At the ML-r2SCAN+U shifted to the HSE06 gap level, BVMoO₆ (No. 102) shows a long-wavelength refractive index of 2.52.
According to ML-r2SCAN+U shifted to the HSE06 gap, SrFeSi2O6 (P21/c) has a long-wavelength refractive index of 1.72.
At the ML-r2SCAN+rVV10 shifted to the HSE06 gap level, Re₂Tc₃Te₉S₆F₅ (No. 14) shows a long-wavelength refractive index of 3.15.
According to ML-r2SCAN+U shifted to the HSE06 gap, MgIn2SnO6 (R3) has a long-wavelength refractive index of 1.94.
According to ML-r2SCAN+rVV10 shifted to the HSE06 gap, Ba₂Zn₂Sb₂O (No. 194) has a long-wavelength refractive index of 3.16.
At the ML-r2SCAN shifted to the HSE06 gap level, the potassium manganese oxide K₂MnO₃ (No. 63) shows a long-wavelength refractive index of 1.89.
According to ML-r2SCAN+rVV10 shifted to the HSE06 gap, the magnesium beryllium telluride Mg₄BeTe₅ (No. 156) has a long-wavelength refractive index of 2.33.
At the ML-r2SCAN shifted to the HSE06 gap level, Ca₂InSbO₆ (No. 14) shows a long-wavelength refractive index of 1.90.
At the ML-r2SCAN shifted to the HSE06 gap level, Rb2Pa2Cd5In4S4O13 (P-1) shows a long-wavelength refractive index of 2.06.
At the ML-r2SCAN+rVV10 shifted to the HSE06 gap level, Cs₂PdI₂F₄ (No. 20) shows a long-wavelength refractive index of 2.14.
At the ML-r2SCAN shifted to the HSE06 gap level, Tl2SrCu(NO2)6 (Fmmm) shows a long-wavelength refractive index of 1.87.
At the ML-r2SCAN+U shifted to the HSE06 gap level, NiFe₅(PO₄)₆ (No. 1) shows a long-wavelength refractive index of 2.11.